# Surrogate-model predictions for known or invented materials

With ML-r2SCAN meta-GGA, we obtain for amorphous Ge–Ta–O–N (33.5 at.% Ge, 2.5 at.% Ta, 45.4 at.% O and 18.6 at.% N) (remark: a learned potential made the glass) a predicted electronic band gap taking tail states into account of 2.52 eV.
Calculations on melt-quenched amorphous Si0.06Sb0.18Te0.76 with ML-r²SCAN+D3 (remark: a learned potential made the glass) yield a predicted band gap excluding tail states of 0.92 eV.
Calculations on amorphous TeS (atomic ratio Te:S = 85:15) with ML-HSE06 hybrid DFT (remark: a learned potential made the glass) yield a predicted band gap excluding tail states of 1.16 eV.
With ML-r²SCAN+D3, we obtain for amorphous SiSe (atomic ratio Si:Se = 51:49) (remark: a learned potential made the glass) a predicted band gap excluding tail states of 1.86 eV.
With ML-r2SCAN meta-GGA, we obtain for amorphous Mg$_{27.1}$Si$_{12.3}$Ti$_{3}$O$_{57.6}$ (remark: a learned potential made the glass) a predicted electronic band gap taking tail states into account of 3.51 eV.
Calculations on amorphous Al$_{21.7}$Ta$_{11.6}$Si$_{1.8}$O$_{65}$ with ML-r2SCAN meta-GGA (remark: a learned potential made the glass) yield a predicted electronic band gap taking tail states into account of 3.86 eV.
With ML-HSE06 hybrid DFT, we obtain for amorphous Sc60Si33Ta7 oxide (remark: a learned potential made the glass) a predicted electronic band gap taking tail states into account of 5.37 eV.
With ML-r2SCAN meta-GGA, we obtain for melt-quenched amorphous Si0.44Y0.31Mg0.13Ti0.12O1.715 (remark: a learned potential made the glass) a predicted electronic band gap taking tail states into account of 3.42 eV.
Calculations on amorphous Si–Al–O–N (20 at.% Si, 20 at.% Al, 40.2 at.% O and 19.8 at.% N) with ML-r2SCAN meta-GGA (remark: a learned potential made the glass) yield a predicted electronic band gap taking tail states into account of 3.50 eV.
With ML-HSE06 hybrid DFT, we obtain for amorphous Si$_{20.5}$Al$_{9.3}$Y$_{6.1}$O$_{64.1}$ (remark: a learned potential made the glass) a predicted electronic band gap taking tail states into account of 5.80 eV.
With ML-HSE06 hybrid DFT, we obtain for amorphous Si–Al–O–N (32.9 at.% Si, 1.4 at.% Al, 61.8 at.% O and 3.9 at.% N) (remark: a learned potential made the glass) a predicted electronic band gap taking tail states into account of 5.53 eV.
With ML-r²SCAN+D3, we obtain for amorphous Sb8Ge3As70Se19 (remark: a learned potential made the glass) a predicted band gap excluding tail states of 1.31 eV.
With ML-HSE06 hybrid DFT, we obtain for amorphous La$_{29}$Si$_{9.2}$O$_{61.8}$ (remark: a learned potential made the glass) a predicted electronic band gap taking tail states into account of 5.18 eV.
With ML-HSE06 hybrid DFT, we obtain for amorphous Si$_{28.8}$Mg$_{6.8}$O$_{64.4}$ (remark: a learned potential made the glass) a predicted electronic band gap taking tail states into account of 5.69 eV.
With ML-r²SCAN+D3, we obtain for amorphous GaSiSb (atomic ratio Ga:Si:Sb = 62:8:30) (remark: a learned potential made the glass) a predicted band gap excluding tail states of 1.38 eV.
Calculations on amorphous Al–Si–La–O–N (16.5 at.% Al, 12.9 at.% Si, 10.9 at.% La, 45.4 at.% O and 14.3 at.% N) with ML-HSE06 hybrid DFT (remark: a learned potential made the glass) yield a predicted electronic band gap taking tail states into account of 4.25 eV.
Calculations on amorphous AlTeS (atomic ratio Al:Te:S = 8:6:86) with ML-r²SCAN+D3 (remark: a learned potential made the glass) yield a predicted band gap excluding tail states of 1.82 eV.
With ML-HSE06 hybrid DFT, we obtain for amorphous Si$_{22.1}$Y$_{9.6}$In$_{3.9}$O$_{64.4}$ (remark: a learned potential made the glass) a predicted electronic band gap taking tail states into account of 5.34 eV.
Calculations on melt-quenched amorphous Si0.77Y0.14Mg0.09O1.84 with ML-r2SCAN meta-GGA (remark: a learned potential made the glass) yield a predicted electronic band gap taking tail states into account of 4.72 eV.
With ML-r2SCAN meta-GGA, we obtain for amorphous Si–Sc–O–N (25.1 at.% Si, 14.7 at.% Sc, 36.1 at.% O and 24.1 at.% N) (remark: a learned potential made the glass) a predicted electronic band gap taking tail states into account of 3.08 eV.
With ML-HSE06 hybrid DFT, we obtain for amorphous Ge24Ga19Te36Si21 (remark: a learned potential made the glass) a predicted band gap excluding tail states of 1.59 eV.
Calculations on amorphous Ti–Ga–O–N (21.6 at.% Ti, 17 at.% Ga, 46.6 at.% O and 14.7 at.% N) with ML-HSE06 hybrid DFT (remark: a learned potential made the glass) yield a predicted electronic band gap taking tail states into account of 3.18 eV.
With ML-HSE06 hybrid DFT, we obtain for amorphous Ge–La–Sr–O–N (25.8 at.% Ge, 9.5 at.% La, 2.7 at.% Sr, 49 at.% O and 13 at.% N) (remark: a learned potential made the glass) a predicted electronic band gap taking tail states into account of 3.94 eV.
Calculations on amorphous As84Y16 oxynitride with 15% N with ML-HSE06 hybrid DFT (remark: a learned potential made the glass) yield a predicted electronic band gap taking tail states into account of 3.76 eV.
With ML-HSE06 hybrid DFT, we obtain for amorphous GeAsSeS (atomic ratio Ge:As:Se:S = 32:11:25:32) (remark: a learned potential made the glass) a predicted band gap excluding tail states of 2.31 eV.
With ML-r2SCAN meta-GGA, we obtain for amorphous Si52Sc40Ta8 oxide (remark: a learned potential made the glass) a predicted electronic band gap taking tail states into account of 4.18 eV.
With ML-r2SCAN meta-GGA, we obtain for amorphous As84Sc16 oxynitride with 12% N (remark: a learned potential made the glass) a predicted electronic band gap taking tail states into account of 2.90 eV.
Calculations on amorphous GaS (atomic ratio Ga:S = 27:73) with ML-r²SCAN+D3 (remark: a learned potential made the glass) yield a predicted band gap excluding tail states of 1.78 eV.
With ML-HSE06 hybrid DFT, we obtain for amorphous GeTeSe (atomic ratio Ge:Te:Se = 29:43:28) (remark: a learned potential made the glass) a predicted band gap excluding tail states of 1.53 eV.
Calculations on amorphous GaGeSeS (atomic ratio Ga:Ge:Se:S = 8:43:7:42) with ML-r²SCAN+D3 (remark: a learned potential made the glass) yield a predicted band gap excluding tail states of 1.62 eV.
With ML-HSE06 hybrid DFT, we obtain for amorphous Si–Ta–O–N (34.6 at.% Si, 2.2 at.% Ta, 40.5 at.% O and 22.8 at.% N) (remark: a learned potential made the glass) a predicted electronic band gap taking tail states into account of 3.62 eV.
Calculations on amorphous Ge29Sb6S56Te9 with ML-r²SCAN+D3 (remark: a learned potential made the glass) yield a predicted band gap excluding tail states of 1.93 eV.